Machine-learning estimates, not calculations

beryllium monoxide (BeO) (space group P6_3mc), diffusion of interstitial Mo, wurtzite, 3+ charge state by estimated r2SCAN meta-GGA -> migration barrier 2.17 eV
ZrO2 (space group P21/c), Au migration by the interstitial mechanism, monoclinic, charge +1 by estimated r2SCAN meta-GGA -> migration barrier 2.4 eV